Estimates for ideal, clean interfaces

Compound; Method; Remark; Interfacial work of separation [J/m²]
Ca (001)/wurtzite-structured BeO (11−20) stack; ML-r2SCAN+rVV10; this method failed a lab check: a work of adhesion's change between two substrates; 0.52
cubic AuZn (100) deposited on trigonal Ac₂O₃ (01-11); ML-r2SCAN+rVV10; this method failed a lab check: work of separation; 1.21
hexagonal C (0001) deposited on cubic InP (110); ML-r2SCAN+rVV10; this method failed a lab check: work of separation; 0.27
α-V₂C (010) deposited on fcc Ag (100); ML-r2SCAN+rVV10; -; 2.4
CdSb-type ZnAs (010) deposited on rhombohedral KLaO₂ (10-14); ML-r2SCAN+rVV10; -; 0.83
cubic MgAg (100) deposited on scheelite-type SrZnF₄ (001); ML-r2SCAN+rVV10; this method failed a lab check: work of separation; 1.2
orthorhombic YSi (111) deposited on orthorhombic Ag₂GeO₃ (001); ML-r2SCAN+rVV10; this method failed a lab check: work of separation; 2.45
Cmcm ScSi(111) on P-62m TaN(10-10); ML-r2SCAN+rVV10; -; 3.15
P6/mmm YCu5(0001) on Pnma SnS(100); ML-r2SCAN+rVV10; this method failed a lab check: work of separation; 1.45
P4/mmm CoPt(100) on Fm-3m SnTe(110); ML-r2SCAN+rVV10; this method failed a lab check: work of separation; 2.17
Pnma PtSi(100) on Pnma PtGe(001); ML-r2SCAN+rVV10; -; 3.24
orthorhombic SrNbO₃ (100) deposited on cubic NbO (110); ML-r2SCAN+rVV10; -; 2.62